Properties of Ag<sub>3</sub>Cs<sub>2</sub>I<sub>2</sub>O<sub>8</sub>Sb
ML-estimated highest phonon frequency: 19.8 THz
Properties of NiO<sub>5</sub>SrY<sub>2</sub> (Immm, orthorhombic)
ML-estimated highest phonon frequency: 24.7 THz
Properties of Cl<sub>6</sub>Cs<sub>2</sub>NiTl
ML-estimated highest phonon frequency: 9.71 THz
Properties of Ca<sub>9</sub>O<sub>22</sub>Te<sub>2</sub>
ML-estimated highest phonon frequency: 23.8 THz